ML-RPBE predicts that the (100) surface of Ba3SnGe4Sb4Pt8 (P21/m) has a CO adsorption energy (RPBE) of -0.77 eV.
ML-r²SCAN gives the Ag2Ba6InNi9W3(001) surface (Amm2) a surface energy σ of 0.29 J m-2.
ML-HSE06+SOC gives GaAs0.3125P0.6875/GaAs0.125P0.625Sb0.25 on Si0.75Ge0.25(110) (remark: this method failed a lab check) a CBO (second layer − the first layer) of -0.14 eV.
ML-DD-RSH-CAM predicts that O vacancy in Be3TeO6 (R-3) (remark: further charges may be stable) has an E(1+/0) - E_VBM of 3.95 eV.
ML-r²SCAN predicts that Cr3Pt/amorphous Al2O3 (remark: a learned potential made the glass; this method failed a lab check) has an effective work function of 4.42 eV.
ML-r2SCAN+rVV10 predicts that the zabuyelite-structured Li2CO3(001)/Be(0001) interface (remark: this method failed a lab check) has a work of separation of 0.26 J m-2.
ML-r2SCAN with HSE06 band edges gives a Sb atom occupying a Si lattice site in orthorhombic BaO5Si2 (remark: further charges may be stable) an E(1+/0) - E_VBM of 3.57 eV.
ML-RPBE predicts that the O6Pt2Ra(21-31) surface (P-31m) has an energy of hydrogen adsorption with the revised Perdew–Burke–Ernzerhof (RPBE) functional of -1.67 eV.
ML-r²SCAN predicts that the MoO12Sc6(11-20) surface (R-3) (from the bulk band edges) has an ionization potential of 5.18 eV.
an ML model of a dielectric-dependent hybrid+SOC gives β-In0.25Ga1.75O3/β-Al1.25In0.25Ga0.5O3, strained to β-AlIn0.25Ga0.75O3 (010) (remark: this method failed a lab check) a CBO (second layer − the first layer) of 1.01 eV.
ML-r2SCAN+rVV10 with HSE06 band edges gives P-3m1 HfSe2(0001) on Fm-3m HfO2(111) a VBO (film − the substrate) of 1.70 eV.
ML-RPBE predicts that the (100) surface of BaCuAs (P213) has an OH adsorption energy (RPBE) of -1.08 eV.
ML-r2SCAN+rVV10 predicts that Cu2O5Sn (Amm2) has an estimated VBM–CBM gap of 0.26 eV.
ML-DD-RSH-CAM predicts that an interstitial H atom in Bi4O12Ti3 (Pc) (remark: further charges may be stable) has an E(1+/0) - E_VBM of 3.36 eV.
ML-r²SCAN gives Hf3N6O13Ti12 (P4mm) a bulk elastic modulus of 218 GPa.
ML-r2SCAN+D3 gives amorphous Te0.61Ge0.32S0.07 (remark: a learned potential made the glass) an energy of formation of 0.03 eV per atom.